At the ML model of the study of a defect (r2SCAN, against HSE06's band edges, with one trapped carrier's self-interaction removed) level, K on Sr's site in SrTm2O4 [Cmcm] (remark: further charges may be stable) shows a defect formation energy E_f (E_F at midgap, most favorable chemical potentials) of -0.02 eV.
According to ML-r2SCAN+rVV10 with HSE06 band edges, the YAG(110)/zirconium oxysulfide (110) heterojunction has a valence band offset ΔE_v (positive if lower in ZrOS) of -1.66 eV.